Machine-learning estimates, not calculations

With ML-predicted r²SCAN+rVV10, we obtain for CaTi2O4(001) (Cmcm) deposited on AuSn4(010) (Ccce) a W_sep of 1.31 J m-2.

Calculations on In(101) deposited on Ni2B(112) with ML-predicted r²SCAN+rVV10 (remark: this method has passed no lab check, and failed one on pairs that react) yield a W_sep of 2.63 J m-2.

With ML-predicted r²SCAN+rVV10, we obtain for YPd3(111) (Pm-3m) deposited on Ta2Si(112) (I4/mcm) a W_sep of 3.62 J m-2.

Calculations on TiSi2(001) (Cmcm) deposited on TlInTe2(110) (I4/mcm) with ML-predicted r²SCAN+rVV10 (remark: this method failed a lab check: work of separation) yield a W_sep of 0.98 J m-2.